# Output of a DFT surrogate for possibly hypothetical materials (not calculations)

Ta3Fe [R-3m], (10-14) face by ML-RPBE → adsorption energy of atomic hydrogen at the GGA-RPBE level -0.84 eV
La4RuIn12 [Im-3m], (310) face by an ML model of the study of adsorption in HSE06+D4 (starting from r2SCAN+rVV10's structures) → HSE06+D4 adsorption energy of sulfur -2.37 eV
Mn2P [Pnma], (011) surface by ML-RPBE → adsorption energy of atomic chlorine at the GGA-RPBE level -1.47 eV
MgVMo6C2 [P-3m1], (01-12) face by ML-r²SCAN → sulfur adsorption energy calculated with the r²SCAN functional -3.32 eV
NdMn5S [P4/mmm], (101) face by ML-RPBE → adsorption energy of atomic hydrogen at the GGA-RPBE level -0.54 eV
Zr4ZnP [P4/mcc], (211) face by ML-r²SCAN → hydrogen adsorption energy calculated with the r²SCAN functional -1.26 eV
W3Ge [I-4], (110) face by ML-r²SCAN → oxygen adsorption energy calculated with the r²SCAN functional -1.27 eV
Ag3CeS4 [I-42m], (102) face by an ML model of the study of adsorption in HSE06+D4 (starting from r2SCAN+rVV10's structures) → HSE06+D4 adsorption energy of sulfur 0.27 eV
Sc2PSe2 [R-3m], (0001) surface by an ML model of the study of adsorption in HSE06+D4 (starting from r2SCAN's structures) → HSE06+D4 adsorption energy of hydrogen 0.15 eV
Y3Sn3Cu [Cmcm], (130) face by an ML model of the study of adsorption in HSE06 (starting from r2SCAN's structures) → E_ads(O) from HSE06 -2.16 eV
Sr6RhSb2 [P-62m], (20-21) face by ML-BEEF-vdW, on RPBE's structures → ΔE_OOH* (BEEF-vdW) 0.97 eV
Er2TiS5 [Pnma], (013) face by an ML model of the study of adsorption in HSE06+D4 (starting from r2SCAN's structures) → energy of adsorption of CO from the D4-corrected HSE06 hybrid functional -0.77 eV
NdCd3P3 [P63/mmc], (10-10) face by an ML model of the study of adsorption in HSE06+D4 (starting from r2SCAN+rVV10's structures) → HSE06+D4 adsorption energy of hydrogen 0.18 eV
Ta3C2 [P4/mbm], (110) surface by ML-RPBE → DFT-RPBE NH2 adsorption energy -1.36 eV
CuNiS [P4/nmm], (001) face by ML-RPBE → DFT-RPBE CO adsorption energy -0.50 eV
Ba2AuGa7 [P-4m2], (112) surface by an ML model of the study of adsorption in HSE06+D4 (starting from r2SCAN's structures) → HSE06+D4 adsorption energy of nitrogen 0.08 eV